Learned estimates of DFT results for materials that may not exist:

We ran ML-DFT-r2SCAN on Sr4AlAgRh14 (P4mm, tetragonal) and found that its states at the Fermi level is 1.0 per eV per atom.